All values below are estimates from a machine-learned model of what the named method would give, not calculations or measurements. Some random noise has been added.

Using surrogate r2SCAN meta-GGA, we find that the best-site segregation energy (interface minus semiconductor interior) for the N_i defect at the plane of contact between Pt2Si and SiGe(100) (remark: an idealized interface) is -0.5 eV.
For a substitutional P atom at an interface site in the Zr3Cu4Si2/Si(110) stack (remark: an idealized interface), the bulk-to-interface segregation energy at the surrogate r2SCAN meta-GGA level of theory is about -0.9 eV.
In the surrogate r2SCAN meta-GGA description of As on a host lattice site sitting between the Fe3Si film and the Si(111) surface (remark: an idealized interface), the segregation energy (best interface site versus semiconductor bulk, negative values favour pile-up) is -0.5 eV.
At the surrogate r2SCAN meta-GGA level, the segregation energy (dopant energy at the best interface site minus that inside the semiconductor) for interstitial N at the interface that SiGe(110) forms with Hf5Si3 (Mn5Si3 type) (remark: an idealized interface) is -2.3 eV.
Property: segregation energy (best interface site versus semiconductor bulk, negative values favour pile-up); system: a single Pt interstitial at the plane of contact between PtGe and Si(100) (remark: an idealized interface); surrogate r2SCAN meta-GGA value: -0.92 eV.
Within the surrogate r2SCAN meta-GGA approximation, the dopant segregation energy (positive if the dopant prefers the semiconductor interior to every interface site) for Au at an interstitial site at the interface of Tl (hcp) on Ge(100) (remark: an idealized interface) takes the value -2.74 eV.
Modelling ZrC on Si(110) with a single vanadium interstitial at the interface (remark: an idealized interface) with surrogate r2SCAN meta-GGA, one finds that the segregation energy is about -1.8 eV.
The surrogate r2SCAN meta-GGA segregation energy (minimum dopant energy over interface sites minus its energy within the semiconductor) for the Ta3Sn/Si(110) heterointerface hosting one Ni atom in an interstitial position (remark: an idealized interface) is about -1.97 eV.
Surrogate r2SCAN meta-GGA segregation energy for one Au atom in an interstitial position where ScGa meets SiGe(110) (remark: an idealized interface): about -1.9 eV.
Turning to the Zn_Ge substitutional defect at the Ta/Ge(111) interface (remark: an idealized interface), the surrogate r2SCAN meta-GGA segregation energy (final minus initial energy as the dopant leaves the semiconductor interior for the best interface site) amounts to 0.02 eV.
The value we adopt for the surrogate r2SCAN meta-GGA segregation energy per atom (most stable interface position minus a position inside the semiconductor) of one Sc atom in an interstitial position where IrGe meets Si(111) (remark: an idealized interface) is -3.7 eV.
When the IrSi/Si(110) interface with a single Sn atom replacing Si (remark: an idealized interface) is treated with surrogate r2SCAN meta-GGA, the bulk-to-interface segregation energy is -0.33 eV.
Modelling an extra Pt atom between lattice sites at an interface site in the Sc3Si5/SiGe(100) stack (remark: an idealized interface) with surrogate r2SCAN meta-GGA, one finds that the dopant segregation energy (positive if the dopant prefers the semiconductor interior to every interface site) is about -2.60 eV.
The surrogate r2SCAN meta-GGA value of the segregation energy (negative when the best interface site is more stable than a site inside the semiconductor) for Lu3Si5 on Ge(100) with interstitial Ta at the interface (remark: an idealized interface) is -3.9 eV.
Checked the surrogate r2SCAN meta-GGA interfacial dopant segregation energy for a substitutional Sb atom at the interface between CoSi2 and Ge(111) (remark: an idealized interface) and got -1.3 eV.
If you need the interfacial segregation energy (energy at the preferred interface site, taking the semiconductor interior as zero) for substitutional Sn on the Si site at the interface of Ca2N on Si(111) (remark: an idealized interface), surrogate r2SCAN meta-GGA gives -0.64 eV.
In surrogate r2SCAN meta-GGA, the segregation energy (final minus initial energy as the dopant leaves the semiconductor interior for the best interface site) associated with the C-on-Si substitution where Mo2C (ζ-Fe2N type) meets Si(110) (remark: an idealized interface) is -1.3 eV.
Q: What is the surrogate r2SCAN meta-GGA interfacial dopant segregation energy for the F_i defect in the interfacial region of TiAl3/Si(100) (remark: an idealized interface)? A: about -1.22 eV.
